Machine-learned estimates follow: all values approximate what the named method would give, and none is a calculation or measurement. Some random noise has been added.

We consider the Na interstitial at the interface between Hf3Si2 (U3Si2 type) and Si(001) (remark: an idealized interface), for which the ML-DFT (r2SCAN) segregation energy per dopant atom is -0.93 eV.
If ML-DFT (r2SCAN) is used for a single N interstitial where Pd2Ge (Fe2P type) meets Ge(111) (remark: an idealized interface), the resulting solute segregation energy (energy with the dopant at its preferred interface site less that with it in the semiconductor) is -1.34 eV.
For interstitial Al at the interface of Si(001) with an overlayer of a-Y0.6B0.4O1.5 (remark: an idealized interface; a learned potential made the glass), the ML-DFT (r2SCAN) segregation energy per atom (most stable interface position minus a position inside the semiconductor) is about -1.5 eV.
ML-DFT (r2SCAN) segregation energy per atom (most stable interface position minus a position inside the semiconductor) for an extra Cr atom between lattice sites at the boundary between Ge(001) and a film of NiSi2 (fluorite type) (remark: an idealized interface): about -3.5 eV.
For the segregation energy per atom (most stable interface position minus a position inside the semiconductor) of the Mn interstitial at the interface of ScSi on Si(111) (remark: an idealized interface), ML-DFT (r2SCAN) yields -2.1 eV.
Estimated segregation energy (best interface site versus semiconductor bulk, negative values favour pile-up) for As on the Si sublattice placed at the ErSi (CrB type)-on-Si(110) interface (remark: an idealized interface) (ML-DFT (r2SCAN)): -0.7 eV.
The ML-DFT (r2SCAN) data give the energy of segregation (dopant at the optimal interface site minus dopant in the semiconductor) for the Ga-on-Si substitution at the junction of Zn and Si(111) (remark: an idealized interface) as about -0.7 eV.
According to ML-DFT (r2SCAN), the best-site segregation energy for a substitutional P atom at the interface between Sb (arsenic type) and Ge(001) (remark: an idealized interface) equals -1.07 eV.
Modelling the ZrGe2/SiGe(001) heterointerface hosting interstitial Ta (remark: an idealized interface) with ML-DFT (r2SCAN), one finds that the segregation energy (dopant energy at the best interface site minus that inside the semiconductor) is -1.9 eV.
Using ML-DFT (r2SCAN), we find that the segregation energy (energy change on moving the dopant from inside the semiconductor to its most stable interface site) for In at a site normally held by Ge located at the Ge(001)/NiAs (NiAs type) boundary (remark: an idealized interface) is about -1.1 eV.
The value we adopt for the ML-DFT (r2SCAN) segregation energy (minimum dopant energy over interface sites minus its energy within the semiconductor) of a single Ru interstitial at the Ti2Cu3 (relaxed from COD 1525232)/Si(001) interface (remark: an idealized interface) is about -2.7 eV.
For the segregation energy per atom (most stable interface position minus a position inside the semiconductor) of interstitial Cl in the interfacial region of Ti2Cu3/Si(110) (remark: an idealized interface), ML-DFT (r2SCAN) yields about -3.7 eV.
